{"formula": "single-layer ZrS3 on a Sn (101) electrode", "xc": "ML-r2SCAN+rVV10 with HSE06 band edges", "remark": "this method failed a lab check", "E_c − E_F at the interface [eV]": 0.10}
{"formula": "single-layer InSe on a Fe (110) electrode", "xc": "ML-r2SCAN+rVV10 with HSE06 band edges", "remark": "this method failed a lab check", "E_c − E_F at the interface [eV]": 0.65}
{"formula": "monolayer phosphorene on Pd(111)", "xc": "ML-r2SCAN+rVV10 with HSE06 band edges", "remark": "this method failed a lab check", "E_c − E_F at the interface [eV]": 0.50}
{"formula": "single-layer SnS2 on a HfTe2 electrode", "xc": "ML-r2SCAN+rVV10 with HSE06 band edges", "remark": "this method failed a lab check", "E_c − E_F at the interface [eV]": 0.26}